Estimated by a model fitted to DFT

Cmcm ZrSi(010) on P-6m2 GaSe(0001)
functional: ML-predicted r²SCAN+rVV10
remark: this method failed a lab check: work of separation
interfacial work of separation: 0.28 J/m2

film of C2/m Nb₂Se (001) on Im3̄m Mo (100)
functional: ML-predicted r²SCAN+rVV10
interfacial work of separation: 2.73 J/m2

film of Fm3̄m ThO₂ (110) on I4/mmm La₂O₂Te (101)
functional: ML-predicted r²SCAN+rVV10
interfacial work of separation: 1.23 J/m2

film of Pbca PdSe₂ (001) on I4̄ ZnIn₂Se₄ (001)
functional: ML-predicted r²SCAN+rVV10
interfacial work of separation: 0.48 J/m2

film of Pm3̄m SrMg (110) on Pm3̄m NbIr₃ (100)
functional: ML-predicted r²SCAN+rVV10
interfacial work of separation: 3.01 J/m2

film of I4/mmm Bi₂O₂Te (101) on R3̄m YOF (0001)
functional: ML-predicted r²SCAN+rVV10
interfacial work of separation: 0.31 J/m2

film of Fm3̄m ThP (100) on F4̄3m ZnSe (110)
functional: ML-predicted r²SCAN+rVV10
remark: this method failed a lab check: work of separation
interfacial work of separation: 0.7 J/m2

Pmmn TaNi3(010) on P63/mmc Hf(10-11)
functional: ML-predicted r²SCAN+rVV10
interfacial work of separation: 5.36 J/m2

film of P6/mmm ThIr₅ (112̄1) on I4̄2m Cu₂ZnGeSe₄ (101)
functional: ML-predicted r²SCAN+rVV10
remark: this method failed a lab check: work of separation
interfacial work of separation: 2.98 J/m2

film of Pm3̄m LaB₆ (111) on Pna2₁ ZnCl₂ (110)
functional: ML-predicted r²SCAN+rVV10
remark: this method failed a lab check: work of separation
interfacial work of separation: 0.73 J/m2

film of P6₃/mmc Mg (0001) on Pnma PdSi (111)
functional: ML-predicted r²SCAN+rVV10
interfacial work of separation: 2.08 J/m2

film of P3̄m1 Ta₂C (011̄1) on Pnnm FeSe₂ (101)
functional: ML-predicted r²SCAN+rVV10
remark: this method failed a lab check: work of separation
interfacial work of separation: 2.35 J/m2